Machine-learning estimates, not calculations

- garnet Al5Y3O12 (space group Ia-3d), interstitial Lu diffusion, triply positive: ML-r2SCAN migration barrier 1.48 eV